Estimates, from a fitted model

Each compound, then its ML-estimated mean atomic volume [Å³/atom]
Ge3SI3Br: 31.6
Bi7C12Fe8Nd21: 21.8
ErAl7Cl3: 20.4
EuGeO: 19.16
KNa0.6Li0.4GdTaO5: 14.21
Fe3Si0.92P0.08: 11.39
CuH4I2O2 (Pmna, no. 53): 16.85
Cu2F13MoNaSn: 13.91